Estimated by a model fitted to DFT

surrogate HSE06 predicts that Sr on Si's site next to a vacancy of N in beta-Si3N4 in P63/m has a binding energy (positive = bound) for neutral pair from neutral constituents of 5.04 eV.